Machine-learning estimates, not calculations

ZrNi3(10-10) (P6_3/mmc)/Nb5N6(10-10) (P6_3/mcm) stack by surrogate r2SCAN+rVV10 => work of separation 3.89 J m⁻²
CsS(011) (Immm)/RbIO3(11-20) (R3m) stack by surrogate r2SCAN+rVV10 => work of separation 0.28 J m⁻²
SrPd5(0001) (P6/mmm)/Ta3AlC2(0001) (P6_3/mmc) stack by surrogate r2SCAN+rVV10 => work of separation 5.34 J m⁻²
PdSi(101) (Pnma)/CaO(100) (Fm-3m) stack by surrogate r2SCAN+rVV10 (remark: this method failed a lab check: work of separation) => work of separation 0.74 J m⁻²
Pd7Se4(110) (P2_12_12)/LaNbO4(110) (C2/c) stack by surrogate r2SCAN+rVV10 (remark: this method failed a lab check: work of separation) => work of separation 1.15 J m⁻²
Ca2SnO4(010) (Pbam)/BaSnO3(110) (Pm-3m) stack by surrogate r2SCAN+rVV10 => work of separation 1.87 J m⁻²
RbO(011) (Immm)/BaI2(001) (Pnma) stack by surrogate r2SCAN+rVV10 => work of separation 0.39 J m⁻²
W(110) (Im-3m)/YPo(100) (Fm-3m) stack by surrogate r2SCAN+rVV10 => work of separation 1.93 J m⁻²
LaGa2(10-11) (P6/mmm)/Pt2Si(101) (I4/mmm) stack by surrogate r2SCAN+rVV10 => work of separation 2.51 J m⁻²
TlBr(100) (Pm-3m)/WS2(0001) (P6_3/mmc) stack by surrogate r2SCAN+rVV10 => work of separation 0.21 J m⁻²
CaS(100) (Fm-3m)/MgSe(100) (Fm-3m) stack by surrogate r2SCAN+rVV10 => work of separation 1.07 J m⁻²
LaCuOSe(101) (P4/nmm)/TlAgTe(100) (Pnma) stack by surrogate r2SCAN+rVV10 => work of separation 0.75 J m⁻²
XeF3(10-1) (P2_1/c)/AgYTe2(101) (P-42_1m) stack by surrogate r2SCAN+rVV10 => work of separation 3.08 J m⁻²
Ir2Si(001) (Pnma)/Ag(111) (Fm-3m) stack by surrogate r2SCAN+rVV10 => work of separation 2.52 J m⁻²
Zr3O(0001) (R-3c)/AuSn4(110) (Ccce) stack by surrogate r2SCAN+rVV10 => work of separation 2.89 J m⁻²
Co2FeAl(111) (Fm-3m)/ZrNi3(10-10) (P6_3/mmc) stack by surrogate r2SCAN+rVV10 => work of separation 4.2 J m⁻²
La(001) deposited on Li3PO4(010) by surrogate r2SCAN+rVV10 (remark: this method failed a lab check: a work of adhesion's change between two substrates) => work of separation 0.6 J m⁻²
Fd-3m NdMg2(111) on Pm-3m TiIr3(111) by surrogate r2SCAN+rVV10 => work of separation 3.4 J m⁻²
Zr(0001) deposited on Ta2C(0001) by surrogate r2SCAN+rVV10 (remark: this method has passed no lab check, and failed one on pairs that react) => work of separation 4.59 J m⁻²
Pm-3m TbZn(100) on Pm-3m ZrRh3(100) by surrogate r2SCAN+rVV10 => work of separation 4.53 J m⁻²
PbI2(0001) (P6_3mc) [4H polytype]/GaP(100) (F-43m) stack by surrogate r2SCAN+rVV10 => work of separation 0.27 J m⁻²
Co2FeSi(111) (Fm-3m)/Pt3Ge2(100) (Pnma) stack by surrogate r2SCAN+rVV10 => work of separation 4.23 J m⁻²
Nb3Se4(10-10) (P6_3/m)/La(0001) (P6_3/mmc) stack by surrogate r2SCAN+rVV10 => work of separation 1.76 J m⁻²
MnIr(112) (P4/mmm)/YSi(010) (Cmcm) stack by surrogate r2SCAN+rVV10 => work of separation 3.37 J m⁻²
Pd2Si(10-10) (P-62m)/CuInO2(11-20) (R-3m) stack by surrogate r2SCAN+rVV10 (remark: this method failed a lab check: work of separation) => work of separation 1.61 J m⁻²
Imm2 Cu2SnTe3(121) on R-3m RbLaS2(0001) by surrogate r2SCAN+rVV10 (remark: this method failed a lab check: work of separation) => work of separation 0.32 J m⁻²
Ni2B(101) (I4/mcm)/NbP(103) (I4_1md) stack by surrogate r2SCAN+rVV10 => work of separation 3.27 J m⁻²
Fd-3m ZrMo2(100) on Pnnm PtGe2(110) by surrogate r2SCAN+rVV10 => work of separation 3.72 J m⁻²
I4/mmm WSi2(110) on Pm-3m NdHg(111) by surrogate r2SCAN+rVV10 => work of separation 2.53 J m⁻²
Ho(0001) (P6_3/mmc)/Cr3Si(110) (Pm-3n) stack by surrogate r2SCAN+rVV10 => work of separation 4.14 J m⁻²
Cmc21 Bi2GeO5(100) on I41/amd TiO2(101) by surrogate r2SCAN+rVV10 => work of separation 1.31 J m⁻²
P-3m1 Ti2O(0001) on P-6m2 NbN(10-10) by surrogate r2SCAN+rVV10 => work of separation 5.03 J m⁻²